Estimates, from a fitted model

# ML-estimated thermal conductivity [W/(m K)]; ML-estimated bulk modulus K [gigapascals]; ML-estimated volume per atom V₀ [Å³ per atom]
Cu3SiP7 is 3.88 90 16.96
TlRbSe2 is 0.61 19 31.1
VTm2SrGdO8 is 1.70 130 13.73
Al0.96B0.04N (P63mc, #186) is 32.7 220 10.24
AlBrF6 is 2.12 19 13.71
YbSiPO6 is 5.1 130 11.18
Mn0.14Fe0.86B is 18.4 240 8.32
As4N3Cl11 is 1.02 9 26.4
TiCs5Br9 is 0.364 11 40.0
half-Heusler TbSbPt is 3.00 110 23.3
Mg0.5Ni0.5O is 21.8 170 9.21
ErSbPd is 2.68 100 22.6
K6CoS4 is 1.37 24 29.4
Sm4SiSe4O2.8Te1.2 is 1.06 66 22.2
WNiO3 is 6.9 200 10.21
Ca0.58Sr0.42F2 is 4.19 74 14.65